According to ML-r2SCAN meta-GGA, Pd15Al2Y3Ca4 (space group P4/mmm) has a shear modulus of 40.6 GPa.